Within ML-r2SCAN+U, PuHg₂Co₃F₁₂ (space group C2/m) is found to have a μ_0M_s of 0.248 T.
Within ML-r²SCAN, TcCu₂In₅ (space group Ima2) is found to have a μ_0M_s of 0.009 T.